Properties predicted by machine learning (not simulated directly).

ML-r2SCAN run on HfZr5Zn4 (#123) finished: plasma frequency ωp = 2.48 eV
ML-r2SCAN run on TiTaRhAu (#99) finished: plasma frequency ωp = 4.14 eV